1. La2Hf9FeCo6Ru12 [P-3]: ML-r2SCAN meta-GGA unscreened plasma frequency 2.40 eV
2. tetragonal Pd2RhYB [P4/mmm]: ML-r2SCAN meta-GGA unscreened plasma frequency 3.87 eV
3. monoclinic Nb8NiPTe8 [C2/m]: ML-r²SCAN+rVV10, from the Fermi surface average Drude plasma frequency 1.64 eV
4. YNi9In2 [R-3m]: ML-r2SCAN meta-GGA unscreened plasma frequency 3.24 eV
5. trigonal Ga3Cu2Ti2 [P-3m1]: ML-r2SCAN meta-GGA unscreened plasma frequency 3.01 eV
6. cubic Ni23Zr6 [Fm-3m]: ML-r²SCAN+rVV10 unscreened plasma frequency 2.36 eV
7. monoclinic Fe2P3Se [Pm]: ML-r2SCAN meta-GGA unscreened plasma frequency 2.10 eV
8. orthorhombic Ga9Pd3La2 [Cmcm]: ML-r2SCAN meta-GGA unscreened plasma frequency 3.01 eV
9. La2NiGe6 [Cmce]: ML-r2SCAN meta-GGA unscreened plasma frequency 2.63 eV
10. orthorhombic Rh3Pt2Ca4Ba14 [Immm]: ML-r2SCAN meta-GGA unscreened plasma frequency 1.60 eV
11. monoclinic Sc5PTe5 [C2/m]: ML-r²SCAN+rVV10 unscreened plasma frequency 2.88 eV
12. MgCu4As2 [P42/mnm]: ML-r2SCAN meta-GGA unscreened plasma frequency 3.30 eV
13. tetragonal Au9Rh4Ni8Tl3 [I4/mmm]: ML-r²SCAN+rVV10 unscreened plasma frequency 3.69 eV
14. trigonal AlOs3Ti2 [P-3m1]: ML-r2SCAN meta-GGA unscreened plasma frequency 4.58 eV
15. orthorhombic Fe4YSi2 [Pnnm]: ML-r2SCAN meta-GGA unscreened plasma frequency 2.98 eV
16. CoSi3Ni4Ge6 [I4/mmm]: ML-r2SCAN meta-GGA unscreened plasma frequency 4.48 eV